Crystal; Symmetry; Method; Bulk modulus [GPa]
Ta2MnFe; P4/mmm, tetragonal; ML-DFT-r2SCAN; 233
K2H7P3O9; P-1, triclinic; ML-DFT-r2SCAN; 18.1
Sc3ZrCu2; P4/mmm, tetragonal; ML-DFT-PBEsol; 86
Dy2UGa3Co6; Fm-3m, cubic; ML-DFT-r2SCAN; 119